Calculated results with some random noise added

{"compound": "monoclinic HfO2", "system": "H_i defect next to Sc on the Hf sublattice", "method": "approximate HSE06", "transition level above valence band (0/-2) [eV]": 4.31}
{"compound": "α-Al2O3", "space_group": "R-3c", "system": "Y on the Al site paired with a V_O vacancy", "method": "approximate HSE06", "thermodynamic charge transition level (+2/+1) from the valence band [eV]": 3.83}